However they are worded, all statements below give machine-learned estimates of the named method's results, not calculations or measurements. Some random noise has been added.

Applied to In(101) bonded to TiSi2(010) (C54 type) with 3.7 atoms of chlorine per square nanometre in between (remark: not checked against measurements), estimated r2SCAN gives the work of adhesion (energy per area to part the interface into relaxed surfaces, leaving the impurity where the energy is lower) as 0.7 J/m².
In the case of the Ag(111)/W-terminated tungsten carbide-type WC(0001) stack with 0.43 ML of hydrogen between the layers (remark: this method has passed no lab check, and failed one on pairs that react), the relaxed work of separation (cost per unit area of detaching the film, with the impurity on the more favourable face) from estimated r²SCAN+rVV10 is about 2.48 J/m².
Within the estimated r2SCAN approximation, the relaxed work of separation (cost per unit area of detaching the film, with the impurity on the more favourable face) for the Nb(110)-on-zircon-type HfSiO4(101) interface carrying 1.4e15 atoms/cm² of fluorine (remark: not checked against measurements) takes the value 0.4 J/m².
We consider Sn(100) on W5Si3-type Mo5Si3(101) with a sheet density of 1.1e15 boron atoms per cm² where the two meet (remark: this method has passed no lab check, and failed one on pairs that react), for which the estimated r²SCAN+rVV10 relaxed adhesion energy (work per area to split the interface, minimized over which surface keeps the impurity) is 1.4 J/m².
[estimated r²SCAN+rVV10] The relaxed adhesion energy (work per area to split the interface, minimized over which surface keeps the impurity) for TiO2(110) (rutile type) coated with Ni(001), with boron at a dose of 1.3e15 cm^-2 at the boundary (remark: this method failed a lab check: a work of adhesion's change between two substrates) is 1.87 J/m².
Modelling the Na(110)/ruthenium diboride-type OsB2(110) interface with 9.0e14 atoms/cm² of oxygen (remark: not checked against measurements) with estimated r2SCAN, one finds that the work of adhesion (energy per area to part the interface into relaxed surfaces, leaving the impurity where the energy is lower) is 2.18 J/m².
The estimated r²SCAN+rVV10 result for the relaxed work of adhesion of Rh(001) on SiO2(0001) (quartz type) with 0.87 ML of sulfur where the two meet (remark: this method failed a lab check: a work of adhesion's change between two substrates) is 0.6 J/m².
What does estimated r2SCAN give for the relaxed separation energy per unit area of the interface between TiAl(101) and HfO2(210) (polar orthorhombic hafnia type) containing boron at an areal density of 3.5 nm^-2 (remark: not checked against measurements)? about 1.72 J/m².
The estimated r²SCAN+rVV10 value of the work of separation for a layer of Sn(100) on a substrate of TaN(10-11) (ε-TaN type) with titanium at a dose of 7.2e14 cm^-2 sandwiched between them (remark: this method has passed no lab check, and failed one on pairs that react) is 3.16 J/m².
